Estimates, from a fitted model

Table. ML-estimated Debye temperature Θ_D [K].
TiZnSb2Pt2, 253
CeY2Au2, 156
Al17Gd2, 412
BaSbPd, 196
PPt2Ga, 247
Ir0.08Rh0.92, 472
FFeRh2, 340
ScFeB4, 918
BaKBi, 146
Co(SbSe2)2, 171
YbTlAu4, 146
Mn1.13Au2.87, 204
Ni0.9Cr0.1 (Fm-3m), 468
NiPb4, 133
Zr3InCN, 442
Y3GaO, 353
Sn0.1PtPb1.9, 158
LiNiGe, 327
CaRh2Au10 (P42/nnm), 182
Sr2CuTe0.77W0.23O6, 397
AlAu, 252
CaFe1.25Co0.75As2, 253
CrAs2, 431
K2Cr3P3, 279